Crystal  Space group  System  Functional  Remark  Result
TlGeS₂  Pnma  N replacing S  ML-HSE  further charges may be stable  acceptor ionization energy (-1/0) 0.53 eV
Sr3SiC2O4  Pnma  at 300 K  ML-r²SCAN  -  κ_L (isotopically pure) 2.20 W/m·K